Surrogate-model predictions

Compound & Case & Theory & Pair binding energy at total charge 0 [eV] \\
\hline
monoclinic HfO2 & V_O-Cu_i pair & ML-predicted HSE06 & 1.71 \\